Read every value below as a machine-learned estimate of what the stated method would give, not as a calculation or measurement. Some random noise has been added.

Next is one oxygen atom in an interstitial position at the interface between Mg (hcp) and Si(110) (remark: an idealized interface), where surrogate DFT (r2SCAN) puts the segregation energy per atom (most stable interface position minus a position inside the semiconductor) at about -2.2 eV.
Entry for the Pt/Si(110) heterointerface hosting the Na_i defect (remark: an idealized interface): surrogate DFT (r2SCAN) bulk-to-interface transfer energy (dopant energy at the best interface site minus that in the semiconductor) = -2.8 eV.
Next is an extra tantalum atom between lattice sites at the interface that Si(110) forms with Pt₃In (relaxed from COD 9009698) (remark: an idealized interface), where surrogate DFT (r2SCAN) puts the interface segregation energy (lowest-energy interface site minus semiconductor bulk site) at about -2.7 eV.
For the zirconium interstitial at the plane of contact between Fe and Ge(110) (remark: an idealized interface), the surrogate DFT (r2SCAN) segregation energy (best interface site versus semiconductor bulk, negative values favour pile-up) is -2.7 eV.
For one zirconium atom in an interstitial position placed at the Zr₆FeAl₂ (relaxed from COD 8104156)-on-Si(100) interface (remark: an idealized interface), the dopant segregation energy (best interface site relative to the semiconductor interior, negative if the interface is preferred) at the surrogate DFT (r2SCAN) level of theory is about -2.7 eV.
The table lists the surrogate DFT (r2SCAN) interfacial dopant segregation energy for arsenic at a site normally held by Si at the interface between Zn and Si(100) (remark: an idealized interface) as -1.0 eV.
Within the surrogate DFT (r2SCAN) approximation, the segregation energy (negative when the best interface site is more stable than a site inside the semiconductor) for tellurium on a host lattice site at the interface that Si(100) forms with WSi₂ (MoSi2 type) (remark: an idealized interface) takes the value -1.74 eV.
Going by surrogate DFT (r2SCAN), the segregation energy for arsenic occupying one Si site at the boundary between Si(100) and a film of TaGe₂ (CrSi2 type) (remark: an idealized interface) should be -0.15 eV.
The entry for the NbB₂/Si(110) interface with a single hafnium interstitial (remark: an idealized interface) records the surrogate DFT (r2SCAN) interfacial dopant segregation energy as -2.3 eV.
For carbon occupying one Si site at the junction of TiPdGe and Si(100) (remark: an idealized interface), we find the surrogate DFT (r2SCAN) bulk-to-interface transfer energy (dopant energy at the best interface site minus that in the semiconductor) to be -1.3 eV.
In the surrogate DFT (r2SCAN) description of sulfur on a host lattice site at the plane of contact between amorphous SrO and SiGe(100) (remark: an idealized interface; a learned potential made the glass), the dopant segregation energy (best interface site relative to the semiconductor interior, negative if the interface is preferred) is -1.23 eV.
In surrogate DFT (r2SCAN), the bulk-to-interface transfer energy (dopant energy at the best interface site minus that in the semiconductor) associated with a single boron interstitial at the interface between YZn and Si(100) (remark: an idealized interface) is about -3.7 eV.
Next is the zirconium interstitial at an interface site in the Y₅Ge₃/Si(111) stack (remark: an idealized interface), where surrogate DFT (r2SCAN) puts the dopant segregation energy at -1.7 eV.
The surrogate DFT (r2SCAN) data give the segregation energy (dopant energy at the best interface site minus that inside the semiconductor) for zinc on a host lattice site at the interface of TaB₂ on SiGe(110) (remark: an idealized interface) as -1.2 eV.
Next is platinum at an interstitial site at the boundary between Ge(100) and a film of Y₅Si₃ (remark: an idealized interface), where surrogate DFT (r2SCAN) puts the best-site segregation energy at -4.72 eV.
The surrogate DFT (r2SCAN) value of the segregation energy (minimum dopant energy over interface sites minus its energy within the semiconductor) for selenium on the Si sublattice sitting between the YPt₂ film and the Si(100) surface (remark: an idealized interface) is -1.8 eV.
